Calculated results with some random noise added

diamond cubic Si in Fd-3m, B atom occupying a Si site paired with a Na atom at an interstitial site by approximate HSE06 -> association energy for B_Si(-1) + Na_i(+1) → B_Si–Na_i(0) 0.29 eV
GaSb in F-43m, Si_int, q = +2, zinc-blende by approximate r2SCAN -> migration enthalpy (in all three dimensions) 1.26 eV